At the ML-DFT-r2SCAN level, MoTiY2O8 (space group I-4) shows a hole polaron mass of 10.1 m_e. According to ML-DFT-r2SCAN, NaGa5S8 (space group P-42m) has a hole polaron mass of 3.34 m_e.